ML-DFT-r2SCAN predicts that Dy<sub>4</sub>Zr<sub>6</sub>N<sub>6</sub>O<sub>9</sub> [Pc] (remark: 4f levels left out) has an estimated band gap of 2.4 eV.
ML-r2SCAN+rVV10 predicts that U8SiBi3Te4 [R-3m] has an estimated band gap of 0.0 eV.
ML-DFT-r2SCAN gives Sr<sub>2</sub>Ir<sub>5</sub>P<sub>4</sub> [Fmmm] an estimated band gap of 0.0 eV.
ML-DFT-r2SCAN gives CsKI<sub>2</sub>O<sub>6</sub> [P2<sub>1</sub>] an estimated band gap of 4.0 eV.